Estimated by a model fitted to DFT

[estimated r²SCAN+rVV10] fcc Pt(100) deposited on antiperovskite K3OI(100) (remark: this method failed a lab check: work of separation): interfacial work of separation = 1.6 J/m²
[estimated r²SCAN+rVV10] C15 HfMo2(110) deposited on orthorhombic Cu2SnTe3(010): interfacial work of separation = 2.8 J/m²
[estimated r²SCAN+rVV10] Cmcm HfGe2(010) on P4/mmm FePt(100): interfacial work of separation = 4 J/m²
[estimated r²SCAN+rVV10] monoclinic TaS3(10-2) deposited on trigonal ZrTe2(0001): interfacial work of separation = 0.2 J/m²
[estimated r²SCAN+rVV10] orthorhombic PdSi(111) deposited on fcc Ni(100): interfacial work of separation = 4.7 J/m²
[estimated r²SCAN+rVV10] P63/mmc Dy(0001) on I4/mmm Pt2Si(112): interfacial work of separation = 4.2 J/m²
[estimated r²SCAN+rVV10] tetragonal PdHg(111) deposited on rhombohedral ZnTiO3(0001) (remark: this method failed a lab check: work of separation): interfacial work of separation = 1 J/m²
[estimated r²SCAN+rVV10] C-terminated W2C(110) (ζ-Fe2N type) with a CuZn(110) overlayer (remark: this method has passed no lab check, and failed one on pairs that react): interfacial work of separation = 2.6 J/m²
[estimated r²SCAN+rVV10] antiperovskite K3OI(100) deposited on trigonal MgO2H2(0001): interfacial work of separation = 0.8 J/m²
[estimated r²SCAN+rVV10] B2O3(01−11) (trigonal boria type) with an Ag(001) overlayer (remark: this method failed a lab check: a work of adhesion's change between two substrates): interfacial work of separation = 0.4 J/m²
[estimated r²SCAN+rVV10] trigonal Zr5Te6(10-10) deposited on 1T-PtTe2(0001): interfacial work of separation = 0.4 J/m²
[estimated r²SCAN+rVV10] orthorhombic PtGe2(110) deposited on tetragonal Bi2OS2(001) (remark: this method failed a lab check: work of separation): interfacial work of separation = 0.4 J/m²